Output of a DFT surrogate for possibly hypothetical materials (not first-principles results):

1. B2CoTa2 (100) [P4/mbm, tetragonal]: ML-r2SCAN surface formation energy 3.42 J/m2
2. BrHoMoO4 [P-6, hexagonal]: ML-GW (G0W0 from r2SCAN) (remark: 4f levels left out) predicted Eg 4.28 eV
3. ordered Hf0.5Zr0.5O2 [Pbcn, orthorhombic], Sb dopant on a Zr site (Sb_Zr), in the growth regime where the defect forms most readily: ML-r2SCAN with HSE06 band edges (remark: further charges may be stable) midgap formation energy 0.20 eV
4. K2MgTe2 [P4_2/nmc, tetragonal]: ML-r2SCAN E_f -1.23 eV per atom
5. Ba3F4H2Pd3 (110) [I-4m2, tetragonal]: ML-PBEsol electron work function 2.87 eV
6. Nb3Te/indium phosphide (001) metal-semiconductor junction: ML-r2SCAN with HSE06 band edges (remark: this method failed a lab check) electron barrier height 0.35 eV
7. Cu4PtZr (100) [F-43m, cubic]: ML-r2SCAN electron work function 4.66 eV
8. HfInMg2Sc4Y5 (100) [Cm, monoclinic]: ML-r2SCAN electron work function 3.10 eV
9. MnO6Ru2 (10-11) [P-31m, trigonal], from the bulk band edges: ML-r2SCAN+U valence band maximum below the vacuum level 6.38 eV
10. Si0.8Ga0.2O1.9/gallium nitride gate stack: ML-r2SCAN with hybrid band edges (remark: a learned potential made the glass; this method failed a lab check) CBO (Si0.8Ga0.2O1.9 relative to GaN) 3.04 eV
11. Cr21Ga7PrSi8 (110) [P2/m, monoclinic]: ML-RPBE RPBE ΔE_ads(*O) -1.34 eV
12. Nb6Mo3Fe [P21/m]: ML-r2SCAN, from the Fermi surface mean plasma frequency 3.82 eV
13. uranium nitride bromide [P4/nmm, tetragonal]: ML-r2SCAN+U (remark: without LO-TO splitting) highest phonon wavenumber at q = 0 (without LO–TO splitting) 568 cm⁻¹
14. In2S5Sn [P-1, triclinic]: ML-r2SCAN electronic dielectric constant 6.97
15. Hf6IrSb2 (100) [C2/m, monoclinic]: ML-r2SCAN electron work function 4.01 eV
16. Mn2Sb2Sr [P-3m1, trigonal], neutral missing Sb atom (v_Sb), in the antimony-rich limit: ML-r2SCAN+rVV10 defect formation enthalpy ΔHf 3.76 eV
17. Ba3OPb (211) [Pm-3m, cubic]: ML-r2SCAN electron work function 1.96 eV
18. HfMoAs [P-62m]: ML-r2SCAN (remark: without LO-TO splitting) highest phonon wavenumber at q = 0 (without LO–TO splitting) 299 cm⁻¹
19. SrBi2Nb2O9 [Cmc21], N on O's site, in the growth that favours it most: ML-r2SCAN with HSE06 band edges (remark: further charges may be stable) midgap formation energy 3.38 eV
20. Fe2RhSc [Fm-3m, cubic]: ML-r2SCAN, quasi-harmonic to first order average linear CTE at 300 K (r2SCAN) 11.3 ppm/K
21. ordered AlSbSe3.75S0.25 [P2_1/m, monoclinic], temperature: 300 K: ML-r2SCAN+rVV10 phonon thermal conductivity of the isotopically pure crystal 1.02 W/m-K
22. Cu3Sn [P-3m1], (01-11) surface: ML-RPBE RPBE ΔE_ads(*H) -0.07 eV
23. calcium pyrophosphate [P4_12_12, tetragonal]: ML-r2SCAN bulk elastic modulus 90 GPa
24. CaCo5Ge3Y2 [I4/mmm, tetragonal]: ML-r2SCAN bulk elastic modulus 87 GPa